Surrogate-model predictions

Crystal & Functional & Work of separation [J m⁻²] \\
\hline
ZnAs(001) grown on BaGeO$_{3}$(001) & estimated r2SCAN+rVV10 & 0.7 \\
Si$_{2}$N$_{2}$O(100) grown on AlPO$_{4}$(10$\bar{1}$0) & estimated r2SCAN+rVV10 & 2.4 \\